Values estimated by a neural network for possibly hypothetical materials

tetragonal Ga2AsP(112) [zincblende (110)]/orthorhombic BaB2Se6(001) heterojunction by ML-r2SCAN+rVV10 with HSE06 band edges -> valence band offset of the film with respect to the substrate 0.87 eV
trigonal Mg3Nb6O11(0001)/cubic RuS2(100) heterojunction by ML-r2SCAN+rVV10 with HSE06 band edges -> valence band offset of the film with respect to the substrate 1.21 eV
M'-GdTaO4(11-1)/cubic CdTe(100) heterojunction by ML-r2SCAN+rVV10 with HSE06 band edges (remark: 4f levels left out) -> valence band offset of the film with respect to the substrate -3.39 eV
rhombohedral MgCN2(01-12)/cubic SiGe(110) heterojunction by ML-r2SCAN+rVV10 with HSE06 band edges -> valence band offset of the film with respect to the substrate -2.93 eV
cubic SrCl2(111)/cubic SrZrO3(100) heterojunction by ML-r2SCAN+rVV10 with HSE06 band edges -> valence band offset of the film with respect to the substrate -0.95 eV
hexagonal AlN(11-20)/trigonal BaSb2O6(10-12) heterojunction by ML-r2SCAN+rVV10 with HSE06 band edges -> valence band offset of the film with respect to the substrate 2.07 eV
cubic BeS(110)/orthorhombic ScAlN2(110) [wurtzite (10-10)] heterojunction by ML-r2SCAN+rVV10 with HSE06 band edges -> valence band offset of the film with respect to the substrate 0.34 eV
cubic KCl(100)/hexagonal InGaO3(0001) heterojunction by ML-r2SCAN+rVV10 with HSE06 band edges -> valence band offset of the film with respect to the substrate -0.05 eV
cubic PbS(110)/orthorhombic FeSe2(101) heterojunction by ML-r2SCAN+rVV10 with HSE06 band edges -> valence band offset of the film with respect to the substrate 0.37 eV
Fm-3m Na2Se(111) on P-4m2 InGaAs2(001) [zincblende (100)] by ML-r2SCAN+rVV10 with HSE06 band edges -> valence band offset of the film with respect to the substrate -1.75 eV
rock-salt LiF(100)/cubic Bi4Si3O12(100) heterojunction by ML-r2SCAN+rVV10 with HSE06 band edges -> valence band offset of the film with respect to the substrate -2.06 eV
orthorhombic Ca2Si(011)/orthorhombic TlF(100) heterojunction by ML-r2SCAN+rVV10 with HSE06 band edges -> valence band offset of the film with respect to the substrate 3.25 eV
orthorhombic Zn2SnO4(101) [spinel (111)]/rhombohedral Al2O3(0001) heterojunction, coincidence cell 2 by ML-r2SCAN+rVV10 with HSE06 band edges -> valence band offset of the film with respect to the substrate 0.50 eV
Pca21 HfO2(110) on P-3m1 CaMg2As2(0001) by ML-r2SCAN+rVV10 with HSE06 band edges -> valence band offset of the film with respect to the substrate -3.85 eV
trigonal SnS2(0001)/rhombohedral CdCl2(0001) heterojunction by ML-r2SCAN+rVV10 with HSE06 band edges -> valence band offset of the film with respect to the substrate 1.57 eV
cubic ZnSe(110)/cubic BN(100) heterojunction by ML-r2SCAN+rVV10 with HSE06 band edges -> valence band offset of the film with respect to the substrate 0.72 eV
orthorhombic ZnSiN2(010)/orthorhombic InGaN2(010) [wurtzite (10-10)] heterojunction by ML-r2SCAN+rVV10 with HSE06 band edges -> valence band offset of the film with respect to the substrate -0.67 eV
cubic NbRuSb(100)/cubic Si(111) heterojunction, coincidence cell 2 by ML-r2SCAN+rVV10 with HSE06 band edges -> valence band offset of the film with respect to the substrate -0.16 eV
TiSi2-type RuAl2(101)/cubic LiBr(100) heterojunction by ML-r2SCAN+rVV10 with HSE06 band edges -> valence band offset of the film with respect to the substrate 3.43 eV
Fm-3m LiBr(100) on R-3m Ba3Nb2O8(0001) by ML-r2SCAN+rVV10 with HSE06 band edges -> valence band offset of the film with respect to the substrate 0.61 eV
ferroelectric orthorhombic HfO2(210)/cubic BP(100) heterojunction by ML-r2SCAN+rVV10 with HSE06 band edges -> valence band offset of the film with respect to the substrate -3.88 eV
cubic GaSb(110)/orthorhombic AlInN2(100) [wurtzite (11-20)] heterojunction by ML-r2SCAN+rVV10 with HSE06 band edges -> valence band offset of the film with respect to the substrate 1.71 eV
Pm-3m BaZrO3(110) on Fm-3m Mg2Sn(111) by ML-r2SCAN+rVV10 with HSE06 band edges -> valence band offset of the film with respect to the substrate -4.46 eV
hexagonal CuAlO2(11-20)/cubic CaSe(100) heterojunction by ML-r2SCAN+rVV10 with HSE06 band edges -> valence band offset of the film with respect to the substrate -0.62 eV
tetragonal Ba4As2O(001)/cubic SnF3(111) heterojunction by ML-r2SCAN+rVV10 with HSE06 band edges -> valence band offset of the film with respect to the substrate 3.04 eV
orthorhombic Tl2BeF4(001)/cubic RbCl(100) heterojunction by ML-r2SCAN+rVV10 with HSE06 band edges -> valence band offset of the film with respect to the substrate 0.39 eV
rhombohedral RbLaO2(0001)/tetragonal Ba2ZnN2(001) heterojunction by ML-r2SCAN+rVV10 with HSE06 band edges -> valence band offset of the film with respect to the substrate -0.58 eV
tetragonal LaOF(100)/cubic SrTiO3(110) heterojunction by ML-r2SCAN+rVV10 with HSE06 band edges -> valence band offset of the film with respect to the substrate 0.14 eV
orthorhombic LaYO3(100)/spinel ZnRh2O4(110) heterojunction, coincidence cell 2 by ML-r2SCAN+rVV10 with HSE06 band edges -> valence band offset of the film with respect to the substrate -1.42 eV
orthorhombic BaZnOS(001)/rhombohedral RbErO2(10-14) heterojunction, coincidence cell 2 by ML-r2SCAN+rVV10 with HSE06 band edges (remark: 4f levels left out) -> valence band offset of the film with respect to the substrate 1.16 eV
Ibam SiS2(010) on P63/mmc MoSe2(0001) by ML-r2SCAN+rVV10 with HSE06 band edges -> valence band offset of the film with respect to the substrate -1.60 eV
P-3m1 HfSe2(0001) on Amm2 BaTiO3(100) by ML-r2SCAN+rVV10 with HSE06 band edges -> valence band offset of the film with respect to the substrate 1.02 eV